A fitted model's guesses for possibly hypothetical materials:

Calculations on Ir at the Ga position (Ir<sub>Ga</sub>) in indium gallium nitride InGa<sub>3</sub>N<sub>4</sub> in Cm, No. 8 with ML-r2SCAN, against HSE06's band edges yield a distance of the deepest charge transition level from the closer band edge of 0.79 eV.
Calculations on K at the Ba position (K<sub>Ba</sub>) in barium zinc orthosilicate (BaZnSiO<sub>4</sub>) in P6<sub>3</sub>, No. 173 with ML-r2SCAN, against HSE06's band edges yield a distance of the deepest charge transition level from the closer band edge of 1.27 eV.
Calculations on Pt at the Sc position (Pt<sub>Sc</sub>) in yttrium scandium oxide Y<sub>3</sub>ScO<sub>6</sub> in Ia-3, No. 206 with ML-r2SCAN, against HSE06's band edges yield a distance of the deepest charge transition level from the closer band edge of 2.50 eV.
With ML-r2SCAN, against HSE06's band edges, we obtain for Mg at the Y position (Mg<sub>Y</sub>) in yttrium vanadate (YVO<sub>4</sub>) in I4<sub>1</sub>/a, No. 88 a distance of the deepest charge transition level from the closer band edge of 0.80 eV.
With ML-r2SCAN+rVV10, against HSE06's band edges, we obtain for H in an interstitial position (H<sub>i</sub>) in magnesium scandium indium sulfide MgScInS<sub>4</sub> in Imma, No. 74 a distance of the deepest charge transition level from the closer band edge of 0.265 eV.
With ML-r2SCAN, against HSE06's band edges, we obtain for H in an interstitial position (H<sub>i</sub>) in Cd<sub>2</sub>Ge<sub>2</sub>AsP<sub>3</sub> in C2, No. 5 a distance of the deepest charge transition level from the closer band edge of 0.254 eV.
With ML-r2SCAN, against HSE06's band edges, we obtain for Rh at the Si position (Rh<sub>Si</sub>) in Ba<sub>5</sub>Si<sub>2</sub>N<sub>6</sub> in C2/c, No. 15 a distance of the deepest charge transition level from the closer band edge of 0.96 eV.
With ML-r2SCAN+rVV10, against HSE06's band edges, we obtain for Mg at the In position (Mg<sub>In</sub>) in indium(II) selenide (InSe) in P6<sub>3</sub>/mmc, No. 194 a distance of the deepest charge transition level from the closer band edge of 0.297 eV.
With ML-r2SCAN+rVV10, against HSE06's band edges, we obtain for Si at the Se position (Si<sub>Se</sub>) in Mg<sub>2</sub>TeSe in R3m, No. 160 a distance of the deepest charge transition level from the closer band edge of 1.14 eV.
Calculations on Zr at the Mo position (Zr<sub>Mo</sub>) in barium molybdenum oxide Ba<sub>3</sub>MoO<sub>6</sub> in R-3, No. 148 with ML-r2SCAN, against HSE06's band edges yield a distance of the deepest charge transition level from the closer band edge of 1.54 eV.
With ML-r2SCAN+rVV10, against HSE06's band edges, we obtain for P at the Te position (P<sub>Te</sub>) in magnesium cadmium telluride MgCd<sub>3</sub>Te<sub>4</sub> in P-43m, No. 215 a distance of the deepest charge transition level from the closer band edge of 0.373 eV.
Calculations on Co at the Fe position (Co<sub>Fe</sub>) in MgFePSe in R3m, No. 160 with ML-r2SCAN, against HSE06's band edges yield a distance of the deepest charge transition level from the closer band edge of 0.56 eV.
With ML-r2SCAN, against HSE06's band edges, we obtain for Zn in an interstitial position (Zn<sub>i</sub>) in Cu<sub>2</sub>Al<sub>2</sub>TeS<sub>3</sub> in C2, No. 5 a distance of the deepest charge transition level from the closer band edge of 1.03 eV.
Calculations on Tl at the Mg position (Tl<sub>Mg</sub>) in dimagnesium silicate (Mg<sub>2</sub>SiO<sub>4</sub>) in Pnma, No. 62 with ML-r2SCAN, against HSE06's band edges yield a distance of the deepest charge transition level from the closer band edge of 2.59 eV.
Calculations on As at the S position (As<sub>S</sub>) in dipotassium trithionate (K<sub>2</sub>S<sub>3</sub>O<sub>6</sub>) in Pnma, No. 62 with ML-r2SCAN, against HSE06's band edges yield a distance of the deepest charge transition level from the closer band edge of 2.13 eV.
With ML-r2SCAN, against HSE06's band edges, we obtain for S vacancy in Hg2SnS4 in Pnma a distance of the deepest charge transition level from the closer band edge of 0.58 eV.
With ML-r2SCAN, against HSE06's band edges, we obtain for W at the Th position (W<sub>Th</sub>) in thorium selenide Th<sub>2</sub>Se<sub>5</sub> in Pbcn, No. 60 a distance of the deepest charge transition level from the closer band edge of 0.415 eV.
With ML-r2SCAN, against HSE06's band edges, we obtain for interstitial H in BaP2O6 in P21/c a distance of the deepest charge transition level from the closer band edge of 3.15 eV.
Calculations on Al on Ti's site in Ti2ON2 in P1 with ML-r2SCAN, against HSE06's band edges yield a distance of the deepest charge transition level from the closer band edge of 0.59 eV.
Calculations on interstitial N in MgZrO3 in R3c with ML-r2SCAN, against HSE06's band edges yield a distance of the deepest charge transition level from the closer band edge of 2.98 eV.
Calculations on Tl at the Zn position (Tl<sub>Zn</sub>) in mercury zinc sulfide HgZn<sub>3</sub>S<sub>4</sub> in Pmn2<sub>1</sub>, No. 31 with ML-r2SCAN+rVV10, against HSE06's band edges yield a distance of the deepest charge transition level from the closer band edge of 0.65 eV.
Calculations on Pb at the Si position (Pb<sub>Si</sub>) in Ca<sub>5</sub>Si<sub>3</sub>O<sub>11</sub> in P-1, No. 2 with ML-r2SCAN, against HSE06's band edges yield a distance of the deepest charge transition level from the closer band edge of 2.48 eV.
With ML-r2SCAN, against HSE06's band edges, we obtain for Na in an interstitial position (Na<sub>i</sub>) in Hf<sub>3</sub>GeO<sub>8</sub> in I-42m, No. 121 a distance of the deepest charge transition level from the closer band edge of 1.15 eV.
With ML-r2SCAN, against HSE06's band edges, we obtain for a Sc interstitial (Sc<sub>i</sub>) in scandium hafnium oxide Sc<sub>4</sub>HfO<sub>8</sub> in C2/m, No. 12 a distance of the deepest charge transition level from the closer band edge of 1.22 eV.